Estimated by a model fitted to DFT

The Sb_Y-Si_Y pair in cubic Y2O3 was studied in estimated HSE06 (remark: shallow levels aren't counted), where its ε(+3/+1) measured down from the conduction band edge equals 2.62 eV.

Mg on the C site next to interstitial Na in C (space group Fd-3m) was studied in ML-estimated HSE06 (remark: shallow levels aren't counted), where its +1/0 transition level relative to the CBM (downward) equals 3.82 eV.

Within ML-estimated HSE06, a complex of iodine in place of one oxygen atom and scandium on the hafnium site in monoclinic HfO2 (remark: shallow levels aren't counted) is found to have a charge transition level (+4/+2) below the conduction band minimum of 4.98 eV.

Within ML-predicted HSE06, the Be_Si substitutional defect directly beside the B-on-Si substitution in β-Si3N4 (space group P63/m) (remark: shallow levels aren't counted) is found to have a CBM-referenced depth of ε(0/-1) of 5.05 eV.